Approximate values from a learned model (not simulated directly).

ML-DFT (r2SCAN) gives Sr3TiCu2NiAs4 in P-3m1 a dielectric loss factor ε″ at 633 nm wavelength of 12.
ML-DFT (r2SCAN) gives Y3Mg3Ba2Ag in P-62m a dielectric loss factor ε″ at 633 nm wavelength of 13.